At the ML-DFT-r2SCAN level, TmCa (P4/nmm) shows a lowest plasma frequency of 1.98 eV.

At the ML-DFT-r2SCAN level, monoclinic Al2VRu4As4 (Pm) shows a lowest plasma frequency of 0.98 eV.

According to ML-DFT-r2SCAN, tetragonal Sr5Al3 (P4/mmm) has a lowest plasma frequency of 1.94 eV.

According to ML-DFT-r2SCAN, tetragonal Cr5GeB2 (I4/mcm) has a lowest plasma frequency of 1.15 eV.

According to ML-DFT-r2SCAN, tetragonal Ti5Cs4 (I4/m) has a lowest plasma frequency of 0.87 eV.

At the ML-DFT-r2SCAN level, orthorhombic Mn2Ga3Ni6 (Pnma) shows a lowest plasma frequency of 2.66 eV.

According to ML-DFT-r2SCAN, tetragonal Mg3Co4 (I4/mmm) has a lowest plasma frequency of 4.39 eV.

According to ML-DFT-r2SCAN, rhombohedral Ni2PdCu3 (R-3m) has a lowest plasma frequency of 4.80 eV.

At the ML-DFT-r2SCAN level, monoclinic Sr3PtAg (P21/c) shows a lowest plasma frequency of 1.89 eV.

At the ML-DFT-r2SCAN level, orthorhombic GdFeC2 (Amm2) shows a lowest plasma frequency of 1.01 eV.

According to ML-DFT-r2SCAN, rhombohedral ordered SnMg1.5Zn1.5 (R3m) has a lowest plasma frequency of 4.95 eV.

According to ML-DFT-r2SCAN, tetragonal La2Ni4InGe3 (P-4m2) has a lowest plasma frequency of 3.10 eV.

According to ML-DFT-r2SCAN, orthorhombic Pt2Zn3 (Pnma) has a lowest plasma frequency of 4.48 eV.

According to ML-DFT-r2SCAN, tetragonal Sr3CaZn3In3Ga9Pt (P4mm) has a lowest plasma frequency of 2.55 eV.

According to ML-DFT-r2SCAN, Zr3Al9InAu2 (Cmcm) has a lowest plasma frequency of 2.21 eV.

At the ML-DFT-r2SCAN level, Er2Al7Pa3 (P6/mmm) shows a lowest plasma frequency of 2.49 eV.